Estimates, from a fitted model

For each compound: ML-estimated shear modulus μ [GPa]; ML-estimated bulk modulus [GPa]; ML-estimated volume per atom [Å³]
Lu2Se3 | 28.7, 55, 27.0
KLuC7 | 38.7, 62, 14.66
Sr3MoO6 | 52, 112, 14.56
Fe2Hf0.65Ti0.35 (P63/mmc) | 82, 178, 13.80
YAsRuS6 | 29.7, 51, 20.7
Co9H7C3Br | 53, 123, 8.64
Ge0.96Al0.04 | 39.9, 69, 22.8
FeRuCu2 | 68, 173, 12.48
Cs6W6Se2O25 | 19.6, 42.9, 17.13
Ba0.92Ni4Sb4.53Sn7.47 | 42.1, 83, 22.9
Os0.4Fe0.6 | 163, 275, 12.56
ZrC0.37N0.63 | 174, 241, 12.31
K2WO0.9Br5.1 | 7.5, 14.7, 29.7
Co0.95Ni0.05 | 79, 187, 11.14
Fe0.8Sc0.2F3 | 28.7, 29.4, 13.78
HfH4 | 59, 102, 7.50